Estimated by a model fitted to DFT

Task: estimate the estimated r2SCAN+rVV10 result for the Li$_{2}$Se(111)/cubic CdSe(111)A interface.
Answer: work of separation (WoS) 0.63 J/m²

Task: estimate the estimated r2SCAN+rVV10 result for the CoPt(100)/TaNi$_{2}$(112) interface.
Answer: work of separation (WoS) 5.11 J/m²

Task: estimate the estimated r2SCAN+rVV10 result for the Ta$_{2}$Se(001)/cubic CuI(110) interface (remark: this method failed a lab check: work of separation).
Answer: work of separation (WoS) 0.27 J/m²

Task: estimate the estimated r2SCAN+rVV10 result for the YRh$_{2}$(110)/RbLuSe$_{2}$(10-14) interface (remark: this method failed a lab check: work of separation).
Answer: work of separation (WoS) 1.31 J/m²

Task: estimate the estimated r2SCAN+rVV10 result for the WB$_{2}$(10-12)/LuPO$_{4}$(110) interface (remark: this method failed a lab check: work of separation).
Answer: work of separation (WoS) 0.93 J/m²

Q: What does estimated r2SCAN+rVV10 give for Im-3m Fe(110) on R-3m CuInO2(01-12) (remark: this method failed a lab check: work of separation)?
A: The work of separation (WoS) is 2.15 J/m².

Q: What does estimated r2SCAN+rVV10 give for P63/mmc Nb2AlC(0001) on Fd-3m Ge(111) (remark: this method failed a lab check: work of separation)?
A: The work of separation (WoS) is 3.28 J/m².

Q: What does estimated r2SCAN+rVV10 give for the BaMg$_{2}$As$_{2}$(0001)/CdTe(111)B interface?
A: The work of separation (WoS) is 0.83 J/m².

Q: What does estimated r2SCAN+rVV10 give for the CoGa$_{3}$(111)/hexagonal C(0001) interface?
A: The work of separation (WoS) is 0.34 J/m².

Q: What does estimated r2SCAN+rVV10 give for the ScRh$_{3}$(111)/tetragonal PbTiO$_{3}$(100) interface (remark: this method failed a lab check: work of separation)?
A: The work of separation (WoS) is 2 J/m².

Q: What does estimated r2SCAN+rVV10 give for P63/mmc Hf(0001) on Pnma Ir2Si(010)?
A: The work of separation (WoS) is 5.51 J/m².

Q: What does estimated r2SCAN+rVV10 give for Fm-3m Al(110) on I41/amd TiO2(112) (remark: this method failed a lab check: work of separation)?
A: The work of separation (WoS) is 1.31 J/m².

Task: estimate the estimated r2SCAN+rVV10 result for R-3m RbHoSe2(11-20) on Pm-3m KZnF3(100).
Answer: work of separation (WoS) 0.89 J/m²

Q: What does estimated r2SCAN+rVV10 give for P-6m2 MoC(11-20) on Pbcn FeAl3Si2(100)?
A: The work of separation (WoS) is 3.59 J/m².

Q: What does estimated r2SCAN+rVV10 give for the LiPb(11-20)/TiC(100) interface?
A: The work of separation (WoS) is 1.26 J/m².

Q: What does estimated r2SCAN+rVV10 give for the Pt$_{3}$Ge$_{2}$(100)/CdF$_{2}$(111) interface (remark: this method failed a lab check: work of separation)?
A: The work of separation (WoS) is 0.69 J/m².

Q: What does estimated r2SCAN+rVV10 give for the PdAs$_{2}$(100)/Nb(110) interface?
A: The work of separation (WoS) is 3.53 J/m².

Task: estimate the estimated r2SCAN+rVV10 result for the RuS$_{2}$(100)/Bi$_{2}$TeO$_{6}$(010) interface.
Answer: work of separation (WoS) 1.59 J/m²

Q: What does estimated r2SCAN+rVV10 give for the CaZnF$_{4}$(101)/Si(110) interface?
A: The work of separation (WoS) is 1.66 J/m².

Task: estimate the estimated r2SCAN+rVV10 result for the Rh(111)/HoHg(111) interface.
Answer: work of separation (WoS) 3.84 J/m²

Task: estimate the estimated r2SCAN+rVV10 result for the MnSb(10-11)/RbSmO$_{2}$(0001) interface (remark: this method failed a lab check: work of separation).
Answer: work of separation (WoS) 0.54 J/m²

Q: What does estimated r2SCAN+rVV10 give for AgMg(110) on PdSi(011) (MnP structure) (remark: this method has passed no lab check, and failed one on pairs that react)?
A: The interfacial cleavage energy is 2.25 J/m².

Task: estimate the estimated r2SCAN+rVV10 result for the TaSi$_{2}$(0001)/NbAs$_{2}$(001) interface.
Answer: work of separation (WoS) 3.37 J/m²

Q: What does estimated r2SCAN+rVV10 give for the PbBr$_{2}$(001)/Na$_{2}$Se(111) interface?
A: The work of separation (WoS) is 0.46 J/m².

Task: estimate the estimated r2SCAN+rVV10 result for P6422 TaSi2(10-10) on Pm-3n Nb3Te(110).
Answer: work of separation (WoS) 4.8 J/m²

Q: What does estimated r2SCAN+rVV10 give for the V$_{3}$Ge(100)/Ag$_{2}$O(100) interface (remark: this method failed a lab check: work of separation)?
A: The work of separation (WoS) is 4.32 J/m².

Task: estimate the estimated r2SCAN+rVV10 result for the SnO$_{2}$(100)/NaInS$_{2}$(10-14) interface.
Answer: work of separation (WoS) 0.45 J/m²

Q: What does estimated r2SCAN+rVV10 give for the Ta$_{3}$Al$_{2}$C(100)/Po(100) interface?
A: The work of separation (WoS) is 1.99 J/m².

Task: estimate the estimated r2SCAN+rVV10 result for Cmcm BaPd(111) on R-3m Bi2Te3(0001) (remark: this method failed a lab check: work of separation).
Answer: work of separation (WoS) 1.09 J/m²

Q: What does estimated r2SCAN+rVV10 give for Pm-3m TbMg(100) on Fddd Ag2SO4(011) (remark: this method failed a lab check: work of separation)?
A: The work of separation (WoS) is 3.35 J/m².

Q: What does estimated r2SCAN+rVV10 give for the MgSe$_{2}$(110)/HgI$_{2}$(001) interface?
A: The work of separation (WoS) is 0.23 J/m².

Q: What does estimated r2SCAN+rVV10 give for the PtSn(10-10)/Zr$_{5}$Si$_{3}$(10-10) interface?
A: The work of separation (WoS) is 3.01 J/m².